Neural-network predictions for possibly hypothetical materials.

Formula; Symmetry; System; Functional; Remark; Result
BaZr2HgO6; P3m1, No. 156; -; ML-HSE06 hybrid DFT; -; refractive index n 2.13
RaGeS3; P2_1/c, No. 14; -; ML-r²SCAN+SOC; -; SOC-corrected r2SCAN band gap 2.64 eV
Fr10Mo5I6Cl4F20; C2/m, No. 12; -; ML-r²SCAN+U shifted to the HSE06 gap; -; n at 589 nm 1.82
SbPS; Immm, No. 71; -; ML-r2SCAN meta-GGA; -; crystallographic density Dx 3.96 g/cm^3
YPO3; R3m, No. 160; -; ML-r2SCAN meta-GGA; -; sub-bandgap reflectance 0.071
Mg4Ag3Sc4; P-3m1; -; ML-r2SCAN meta-GGA; -; absorption cross section per particle volume (C_abs/V) for a small sphere immersed in water, 700 to 1350 nm 5.40 μm²/μm³
CdIrF5; C2/c, No. 15; -; ML-r2SCAN meta-GGA; -; estimated dE_g/d ln V -1.70 eV
LaRuSn2; P3m1, No. 156; -; ML-r2SCAN meta-GGA; -; λ_dip (reflectance) 492 nm
ZnAl2GeN4; I-42m, No. 121; -; ML-GW (G0W0 from r²SCAN); -; estimated direct band gap with SOC 4.76 eV
Na3AgCu4O8; P2/m, No. 10; -; ML-r²SCAN+U and HSE06; -; birefringence Δn 0.985
Tl3AsO4; P6_3, No. 173; -; ML-r2SCAN meta-GGA; -; elastic tensor component C44 8.9 GPa
MnV2Cr6Ni3; I4/mcm, No. 140; -; ML-r2SCAN meta-GGA; -; ρ × λ (best axis) 16.3 ×10⁻¹⁶ Ω m²
TlNbO4; P2_12_12, No. 18; -; ML-r2SCAN meta-GGA; -; polaron effective mass m*p (electron) 0.75 m_0
Y2ScCuO; P4/mmm, No. 123; -; ML-r2SCAN meta-GGA; -; optical reflectivity R at 450 nm 47.6 %
KNdTe2; R-3m, No. 166; (0001) slab, from the bulk band edges; ML-r2SCAN meta-GGA; 4f levels left out; electron affinity 0.74 eV
YHfSn4; F-43m, No. 216; -; ML-r2SCAN meta-GGA; -; E_coh per atom 4.19 eV per atom